Surrogate-model predictions

Formula  Symmetry  System  Method  Pair binding energy (Sr$_{\mathrm{Hf}}$[2-] + vanadium$_{\mathrm{i}}$[2+] -> (Sr$_{\mathrm{Hf}}$-vanadium$_{\mathrm{i}}$)[0], positive if bound) [eV]
monoclinic HfO2  P21/c  Sr on Hf's site next to interstitial vanadium (V, which isn't a vacancy)  ML-estimated hybrid DFT (HSE06)  1.37